Properties predicted by machine learning

1. Sr3MnGa3Co2P3 [P4/nmm]: ML-r²SCAN+rVV10 shear modulus 40 GPa
2. amorphous Ge0.46Si0.05Se0.49: ML-r²SCAN+D3 (remark: a learned potential made the glass) predicted gap without tail states 1.5 eV
3. Zn2Te3As5C5 [P1, No. 1]: ML-r²SCAN+rVV10 predicted band gap 0.0 eV
4. V2Sr2O5 [Pbam, No. 55]: ML-r²SCAN+U predicted band gap 0.5 eV
5. Ga2Y3 [R-3m, No. 166]: ML-r²SCAN phonon-limited resistivity at 300 K 99 μΩ cm
6. C15H14InNOS [P-1, No. 2], substitutional Br impurity at the O site (Br_O): ML-r²SCAN with HSE06 band edges (remark: further charges may be stable) transition level above valence band (0/-1) 2.8 eV
7. amorphous Al46Se41S13: ML-r²SCAN+rVV10 (remark: a learned potential made the glass) Young's modulus 48 GPa
8. CdS/Al0.3125In0.6875As (substrate: InP(001)): ML-HSE06 + SOC (remark: this method failed a lab check) hole barrier from the first layer into the second -1.3 eV
9. Sn2Cu4Zr3 [C2/m, No. 12]: ML-r²SCAN plasma frequency 2.9 eV
10. Sc9TmLa2S18 [I4/mcm, No. 140]: ML-r²SCAN (remark: without LO-TO splitting) highest zone-center phonon frequency 395 cm-1
11. AlSc5Hf5Na2N9 [Cmmm, No. 65]: ML-HSE predicted band gap 0.0 eV
12. film of Ru3Ir on a-Al2O3: ML-r²SCAN (remark: a learned potential made the glass; this method failed a lab check) effective work function 4.6 eV
13. NbBaRbO4 [P4/nmm, No. 129]: ML-HSE electronic permittivity 3.7
14. amorphous Zr0.45Ge0.07Sb0.07Te0.41: ML-r²SCAN with HSE06's shift (remark: a learned potential made the glass; this method failed a lab check) predicted Tauc gap 1.8 eV
15. Fe6Sr3Si4Ge2 [P-6m2, No. 187]: ML-r²SCAN formation energy -0.3 eV/atom
16. ML antimonene/Ag (100) interface: ML-r²SCAN+rVV10 with HSE06 band edges (remark: this method failed a lab check) electron barrier 0.6 eV
17. Sc3SrAs3 [P4/mmm, No. 123], (104) face: ML-r²SCAN+rVV10 work function 3.4 eV
18. NiSi5S8 [P2/m, No. 10], evaluated at temperature T = 300 K: ML-r²SCAN isotopically pure lattice thermal conductivity 6 W/(m K)
19. Tl2NpK2CsS6 [C2/m, No. 12]: ML-r²SCAN hole mass 2.1 m_e
20. R-3m Ge4As2Te7(0001) on Fm-3m RbF(100), fit 2: ML-r²SCAN+rVV10 with HSE06 band edges valence offset (film less substrate) 3.1 eV
21. orthorhombic Mo3Al2O12, substitutional Nb impurity at the Mo site (Nb_Mo): ML-DD-RSH-CAM (remark: further charges may be stable) transition level above valence band (0/-1) 3.1 eV
22. interface between W (110) and OsB2 (110): ML-r²SCAN+rVV10 (remark: this method failed a lab check) work of separation 5.2 J/m²
23. BaGa2Se3S [Ama2]: ML-r²SCANh (remark: without LO-TO splitting) highest zone-center phonon frequency 357 cm-1
24. TiPbI6 [C2/c, No. 15], (40-1) face, from the bulk band edges: ML-HSE ionization energy 6.7 eV